Task: estimate the ML-r2SCAN+U and HSE06 result for BiO4Si in Pnc2.
Answer: highest infrared-active longitudinal optical mode frequency 968 cm-1

Q: What does ML-r2SCAN+U and HSE06 give for Ag2CoF16Mn4Sr2 in C2/m?
A: The highest infrared-active longitudinal optical mode frequency is 488 cm-1.

Task: estimate the ML-r2SCAN+rVV10 and r2SCAN result for CdCsSe3Tb in Cmcm.
Answer: highest infrared-active longitudinal optical mode frequency 215 cm-1

Task: estimate the ML-r²SCAN result for GaLiSe4Zn2 in I-42m.
Answer: highest infrared-active longitudinal optical mode frequency 377 cm-1